Surrogate-model predictions

crystal	method	remark	interface separation energy [J m-2]
orthorhombic TcP3(100) on a monoclinic magnesium tungstate (010) substrate	estimated r²SCAN+rVV10	-	0.4
cubic lead titanate (110) on a cubic lithium sulfide (110) substrate	estimated r²SCAN+rVV10	-	1.4
hexagonal Hf5Ge3(10-10) on a cubic zinc aluminate (110) substrate	estimated r²SCAN+rVV10	this method failed a lab check: work of separation	2.6
Cmc21 Mg2PN3(100) on P63/mmc LiO(0001)	estimated r²SCAN+rVV10	-	1.2